Estimated by a model fitted to DFT

compound & method & separation work [J/m^2] \\
\hline
film of Pt(110) [Fm-3m] on TaN(11-20) [P-6m2] & surrogate r²SCAN+rVV10 & 4.78 \\
film of Nb3Te(100) [Pm-3n] on HfC(100) [Fm-3m] & surrogate r²SCAN+rVV10 & 2.93 \\